Estimates, from a fitted model

# ML-estimated elastic constant C44 [GPa]; ML-estimated thermal conductivity λ [W/m·K]; ML-estimated volume per atom [Å³]; ML-estimated Debye temperature [K]; ML-estimated highest Γ-point phonon frequency [cm⁻¹]
CeMgNi4 | 62, 2.82, 14.5, 333, 320
Ag0.96Ge0.04 | 38.2, 149, 17.0, 223, 170
Mn2.43Fe0.47Ca0.12Ga0.396Al1.584Si3O12 | 91, 3.73, 9.9, 705, 1000
Li3Cu2F7 | 35.7, 2.48, 10.2, 444, 610
Sr0.2La0.8 | 16.7, 9.8, 41, 144, 110
Ta0.3Nb0.7C0.94 | 189, 50.1, 11.1, 704, 610
Zn(HS)2 | 12.0, 3.46, 17.3, 271, 2500
HgSb2S4 | 13.6, 0.84, 25, 160, 340
Os0.6C0.4 | 197, 38.6, 10.9, 462, 640
Cu2Na2S3 | 15.6, 1.96, 18.8, 280, 390
KCdH3 | 14.8, 2.22, 15.6, 278, 1300
Cs3H2Br5 | 5.1, 0.56, 35, 118, 1000
Pb3CuTa2O9 | 43.3, 1.73, 13.4, 290, 830
Ca3Zn3Si4Ge | 45.0, 11.4, 20, 396, 380
Cs2KBiBr6 | 6.7, 0.308, 40, 125, 180
ZrTe2O8 | 100, 5.6, 12.3, 489, 910
Os0.92Ru0.08 | 264, 90, 14.0, 474, 230
PbMg0.27Nb0.73O3 | 64, 1.29, 13.5, 335, 820
Ti(TeO4)2 | 87, 5.8, 12.0, 493, 900
Lu2Pt2O7 (space group Fd-3m, No. 227) | 94, 5.7, 11.6, 381, 700
YCoZr | 31.8, 3.30, 21, 252, 210
CeSi6 | 58, 9.9, 18.8, 448, 480
InClO4 | 11.8, 2.10, 15.9, 228, 1100
MoC | 246, 130, 10.3, 756, 590
TmBr3 | 6.6, 1.31, 34, 139, 210
Cl3HgMg | 8.5, 0.86, 24, 177, 360
ZnWF6 | 23.8, 2.43, 13.5, 269, 650
LuSe2 | 30.2, 11.0, 22, 221, 210
Zn0.74Fe0.18Mg0.06Ca0.02Al1.99O4 | 142, 7.2, 9.6, 756, 810
Zn2TeS | 39.1, 5.2, 24, 269, 310
KAg2I3 | 4.48, 0.187, 36, 102, 150
Cd0.92Ca0.08CO3 | 32.8, 2.71, 11.5, 390, 1400